Machine-learning estimates for possibly hypothetical materials (not first-principles results)

Formula; Symmetry; Method; Result
W5H13Cl3O3; No. 9; ML-r2SCAN + spin-orbit coupling; valence-band spin-splitting constant 0.1433 eV Å
Cu2CdGeTe2S2; C2; ML-r2SCAN + spin-orbit coupling; linear spin-splitting coefficient of the conduction band 0.8774 eV Å
Ba2GdNbO6; No. 87; ML-HSE; below-bandgap Fresnel reflectance 0.120
Tb4Ge3O12; No. 7; ML-r²SCAN; highest lattice vibrational frequency 863 cm⁻¹